Calculated results with some random noise added

According to approximate hybrid DFT (HSE06), P<sub>i</sub> diffusion in hexagonal boron nitride in P6<sub>3</sub>/mmc (hexagonal, charge state -1) has an energy barrier for migration within the (0 0 1) plane of 0.87 eV.
According to approximate hybrid DFT (HSE06), N<sub>O</sub>–V<sub>O</sub> in alpha-quartz silicon dioxide in P3<sub>2</sub>21 (remark: N_O–v_O(+1) has rearranged away from the named sites) has an E<sub>bind</sub> for N<sub>O</sub><sup>0</sup> + V<sub>O</sub><sup>+1</sup> ⇌ (N<sub>O</sub>-V<sub>O</sub>)<sup>+1</sup> (> 0 is attractive) of 3.73 eV.
According to approximate hybrid DFT (HSE06), N<sub>O</sub>–Ti<sub>Hf</sub> in polar orthorhombic hafnium dioxide in Pca2<sub>1</sub> has an E<sub>bind</sub> for N<sub>O</sub><sup>+3</sup> + Ti<sub>Hf</sub><sup>0</sup> ⇌ (N<sub>O</sub>-Ti<sub>Hf</sub>)<sup>+3</sup> (> 0 is attractive) of 1.7 eV.
At the approximate hybrid DFT (HSE06) level, Sc on Mg's site next to Sc on Mg's site in MgO in Fm-3m shows an ε(+2/+1) − E<sub>v</sub> of 5.65 eV.
According to approximate hybrid DFT (HSE06), P<sub>Ge</sub>–Y<sub>Ge</sub> in hexagonal germanium oxide (remark: the host may rearrange around P_Ge–Y_Ge(+2)) has an ε(+2/+1) − E<sub>v</sub> of 0.92 eV.
At the approximate hybrid DFT (HSE06) level, Al<sub>Si</sub>–B<sub>Si</sub> in tetragonal hafnium orthosilicate in I4<sub>1</sub>/amd (remark: Al_Si–B_Si can rearrange into a lower defect) shows an ε(-1/-2) − E<sub>v</sub> of 1.04 eV.
At the approximate DFT (r2SCAN) level, W<sub>i</sub> diffusion in tetragonal titania in I4<sub>1</sub>/amd (anatase, charge state +4) shows a migration energy (E<sub>m</sub>) for three-dimensional transport of 1.81 eV.
At the approximate hybrid DFT (HSE06) level, Ge<sub>La</sub>–V<sub>O</sub> in A-lanthanum(III) oxide shows an E<sub>bind</sub> for neutral pair from neutral constituents (> 0 is attractive) of 1.79 eV.
At the approximate DFT (r2SCAN) level, Y-vacancy-assisted migration of Y-site Sc in cubic yttrium(III) oxide in Ia-3 (bixbyite, charge state -3) shows a migration energy (E<sub>m</sub>) for three-dimensional transport of 2.75 eV.
At the approximate hybrid DFT (HSE06) level, Bi<sub>Ge</sub>–C<sub>Ge</sub> in diamond-cubic germanium in Fd-3m shows an E<sub>bind</sub> for Bi<sub>Ge</sub><sup>+1</sup> + C<sub>Ge</sub><sup>0</sup> + 2 e⁻ ⇌ (Bi<sub>Ge</sub>-C<sub>Ge</sub>)<sup>-1</sup> (> 0 is attractive) of 0.64 eV.
According to approximate DFT (r2SCAN), Al-vacancy-assisted migration of Al-site Re in cubic aluminum in Fm-3m (fcc) (remark: The lowest form has the vacancy as far from the guest as the definition allows, so they may repel, and be kept together only by the definition) has a migration energy (E<sub>m</sub>) for three-dimensional transport of 2.38 eV.
According to approximate hybrid DFT (HSE06), Al<sub>Si</sub>–B<sub>Si</sub> in beta-silicon nitride has an E<sub>c</sub> − ε(0/-1) of 4.33 eV.
At the approximate hybrid DFT (HSE06) level, Al<sub>Ga</sub>–Al<sub>Ga</sub> in monoclinic gallia shows an E<sub>bind</sub> for neutral pair from neutral constituents (> 0 is attractive) of -0.25 eV.
At the approximate hybrid DFT (HSE06) level, F<sub>O</sub>–V<sub>Al</sub> in α-aluminium oxide in R-3c shows an acceptor ionization energy (0/-1) of 1.24 eV.
At the approximate DFT (r2SCAN) level, Zn<sub>i</sub> diffusion in hexagonal tungsten diselenide in P6<sub>3</sub>/mmc (bulk 2H, charge state 0) shows an energy barrier for migration within the (0 0 1) plane of 0.57 eV.
At the approximate hybrid DFT (HSE06) level, B<sub>Si</sub>–H<sub>i</sub> in 4H-silicon carbide shows an E<sub>bind</sub> for B<sub>Si</sub><sup>-1</sup> + H<sub>i</sub><sup>0</sup> ⇌ (B<sub>Si</sub>-H<sub>i</sub>)<sup>-1</sup> (> 0 is attractive) of 1.64 eV.
At the approximate hybrid DFT (HSE06) level, As<sub>Ga</sub>–Zn<sub>Ga</sub> in zinc-blende gallium(III) arsenide shows a donor ionization energy (+1/0) of 0.45 eV.
At the approximate hybrid DFT (HSE06) level, In<sub>Si</sub>–Co<sub>i</sub> in diamond cubic silicon shows an E<sub>bind</sub> for Fermi level in the middle of the gap (> 0 is attractive) of 0.43 eV.
At the approximate DFT (r2SCAN) level, In migration by the interstitial mechanism in BeO in P63mc (wurtzite, charge +3) (remark: In r2SCAN a form with the displaced host atom further from the guest, or the host further rearranged, lies up to 0.2 eV below the lowest compact form) shows an energy barrier for migration within the (0 0 1) plane of 2.01 eV.
At the approximate hybrid DFT (HSE06) level, Ca on Zr's site next to Mg on Zr's site in monoclinic ZrO2 in P21/c (remark: the host may rearrange around Ca_Zr–Mg_Zr(-1)) shows an E<sub>bind</sub> for Ca<sub>Zr</sub><sup>-1</sup> + Mg<sub>Zr</sub><sup>0</sup> ⇌ (Ca<sub>Zr</sub>-Mg<sub>Zr</sub>)<sup>-1</sup> (> 0 is attractive) of 1.85 eV.
According to approximate DFT (r2SCAN), Co<sub>i</sub> diffusion in cubic carbon in Fd-3m (diamond-cubic, charge state +1, unpaired electrons: 2) has a migration energy (E<sub>m</sub>) for three-dimensional transport of 0.75 eV.
According to approximate hybrid DFT (HSE06), Ga<sub>Hf</sub>–V<sub>O</sub> in monoclinic HZO in Pc (atomically ordered alloy) has an E<sub>bind</sub> for Ga<sub>Hf</sub><sup>0</sup> + V<sub>O</sub><sup>+2</sup> ⇌ (Ga<sub>Hf</sub>-V<sub>O</sub>)<sup>+2</sup> (> 0 is attractive) of 0.32 eV.
At the approximate hybrid DFT (HSE06) level, Fe<sub>i</sub> diffusion in tetragonal stannic oxide in P4<sub>2</sub>/mnm (rutile, charge state +2, unpaired electrons: 4) (remark: In r2SCAN, at the highest saddle, a mostly filled level lies 0.29 eV above the host's conduction edge, so with that method's gap the defect may not hold this charge there) shows a migration barrier along [0 0 1] of 0.41 eV.
At the approximate hybrid DFT (HSE06) level, In on Cd's site next to In on Cd's site in zinc-blende CdTe in F-43m shows an E<sub>bind</sub> for Fermi level at the valence band maximum (> 0 is attractive) of -0.14 eV.
According to approximate DFT (r2SCAN), Re migration by the vacancy mechanism in W in Im-3m (bcc, on W's site, paired with a vacancy of W) (remark: The final single points moved r2SCAN's barrier by +0.27 eV, so it depends on the k-points, or on which electronic state a run finds) has a migration energy (E<sub>m</sub>) for three-dimensional transport of 1.35 eV.
At the approximate hybrid DFT (HSE06) level, B<sub>Ga</sub>–Fe<sub>Ga</sub> in alpha-gallium(III) nitride shows an E<sub>bind</sub> for B<sub>Ga</sub><sup>+1</sup> + Fe<sub>Ga</sub><sup>0</sup> ⇌ (B<sub>Ga</sub>-Fe<sub>Ga</sub>)<sup>+1</sup> (> 0 is attractive) of 0.55 eV.
At the approximate hybrid DFT (HSE06) level, Ag<sub>Zn</sub>–V<sub>Zn</sub> in wurtzite zinc(II) oxide in P6<sub>3</sub>mc shows an acceptor ionization energy (0/-1) of 0.5 eV.
According to approximate DFT (r2SCAN), Zr-vacancy-assisted migration of Zr-site Ni in cubic zirconium mononitride in Fm-3m (rock-salt) has a migration energy (E<sub>m</sub>) for three-dimensional transport of 3.44 eV.
At the approximate hybrid DFT (HSE06) level, C<sub>O</sub>–H<sub>i</sub> in bixbyite indium sesquioxide shows an E<sub>bind</sub> for neutral pair from neutral constituents (> 0 is attractive) of 0.87 eV.
According to approximate hybrid DFT (HSE06), Be on Al's site next to Mg on Al's site in wurtzite AlN in P63mc has an E<sub>bind</sub> for Be<sub>Al</sub><sup>-1</sup> + Mg<sub>Al</sub><sup>-1</sup> ⇌ (Be<sub>Al</sub>-Mg<sub>Al</sub>)<sup>-2</sup> (> 0 is attractive) of -0.18 eV.
At the approximate DFT (r2SCAN) level, Zr<sub>i</sub> diffusion in hexagonal molybdenum(IV) sulfide in P6<sub>3</sub>/mmc (bulk 2H, charge state 0) (remark: In r2SCAN a form with the displaced host atom further from the guest, or the host further rearranged, lies up to 0.3 eV below the lowest compact form) shows an energy barrier for migration within the (0 0 1) plane of 0.89 eV.
At the approximate hybrid DFT (HSE06) level, Zn on In's site next to a vacancy of In in zinc-blende InP in F-43m (remark: Zn_In–v_In(0) can rearrange into a lower defect; the host may rearrange around Zn_In–v_In(0); Zn_In–v_In can rearrange into a lower defect; v_In(0) can rearrange into a lower defect; the host may rearrange around v_In(0); v_In can rearrange into a lower defect) shows an E<sub>bind</sub> for Zn<sub>In</sub><sup>-1</sup> + V<sub>In</sub><sup>0</sup> + h⁺ ⇌ (Zn<sub>In</sub>-V<sub>In</sub>)<sup>0</sup> (> 0 is attractive) of 1.98 eV.